{"formula": "Gd2MgPtO6(111) slab", "sg": "P2_1/c, #14", "case": "from the bulk band edges", "xc": "ML-DFT-HSE06", "valence band maximum below the vacuum level [eV]": 6.8}
{"formula": "Ba4Ca4Zr5Sb6O27(101) slab", "sg": "I4_1/a, #88", "case": "from the bulk band edges", "xc": "ML-DFT-HSE06", "valence band maximum below the vacuum level [eV]": 5.1}
{"formula": "La2MgPdO6", "sg": "P21/c", "case": "(111) surface, from the bulk band edges", "xc": "ML-DFT-r2SCAN", "valence band maximum below the vacuum level [eV]": 6.2}
{"formula": "NaZn(SeO4)F(100) slab", "sg": "C2/c, #15", "case": "from the bulk band edges", "xc": "ML-DFT-r2SCAN", "valence band maximum below the vacuum level [eV]": 8.0}
{"formula": "Th3NpO8(110) slab", "sg": "I-43m, #217", "case": "from the bulk band edges", "xc": "ML-DFT-HSE06", "valence band maximum below the vacuum level [eV]": 4.9}
{"formula": "InAl2As3", "sg": "Cc", "case": "(010) surface, from the bulk band edges", "xc": "ML-DFT-HSE06", "valence band maximum below the vacuum level [eV]": 5.6}
{"formula": "GaPO4(001) slab", "sg": "C2/m, #12", "case": "from the bulk band edges", "xc": "ML-DFT-HSE06", "valence band maximum below the vacuum level [eV]": 9.5}
{"formula": "VMoF8(001) slab", "sg": "P2_1/c, #14", "case": "from the bulk band edges", "xc": "ML-DFT-HSE06", "valence band maximum below the vacuum level [eV]": 9.1}